Estimates from a network trained on simulations (not simulated directly)

Formula; Space group; Case; Theory; Remark; Result
In2Pa3ZrI10Cl8; No. 65; -; ML-HSE06; -; estimated bandgap energy 1.30 eV
melt-quenched amorphous Si0.6Te0.4O1.45N0.36; -; -; ML-r2SCAN+rVV10; a learned potential made the glass; ρ 3.84 g/cc
amorphous Ge5S66Se29; -; -; ML-r2SCAN+rVV10; a learned potential made the glass; ΔEf 0.05 eV per atom
BiPO4; P21/c; Ge on Bi's site, in the growth that favours it most; ML-r2SCAN with HSE06 band edges; further charges may be stable; midgap formation energy 1.76 eV